Approximate values from a learned model for possibly hypothetical materials (not first-principles results):

Crystal & Symmetry & Method & Hole density of states mass [m_e] \\
\hline
RbF (rubidium fluoride) & Fm$\bar{3}$m & ML-r²SCAN & 16.2 \\
TlAlGeF$_6$ & C2 & ML-r²SCAN & 6.9 \\
Ca6Bi2SbN & P21/c & ML-r²SCAN+rVV10 & 0.85 \\
Cs$_2$Sn$_3$Br$_8$ & C2/m & ML-r²SCAN+rVV10 & 5.9 \\
Cs$_2$CrRhSe$_4$ & C2/c & ML-r²SCAN+rVV10 & 4.7 \\
Ba$_3$ZrTi$_2$O$_9$ & Pmm2 & ML-r²SCAN & 4.0 \\
C$_{12}$H$_{14}$PbCl$_4$O$_2$ & P2$_1$/c & ML-r²SCAN+rVV10 & 3.18 \\
Ag$_2$BiGaO$_4$ & Pmn2$_1$ & ML-r²SCAN & 4.3 \\
RbNaF$_2$ & R$\bar{3}$m & ML-r²SCAN & 17.0 \\
Ti$_2$Mo$_2$H$_{25}$C$_{13}$N$_7$O$_{12}$ & P$\bar{1}$ & ML-r²SCAN+rVV10 & 8.4 \\
NaBiTeSe & R3m & ML-r²SCAN+rVV10 & 5.7 \\
NaTm(SO$_4$)$_2$ & P2$_1$/m & ML-r²SCAN & 9.3 \\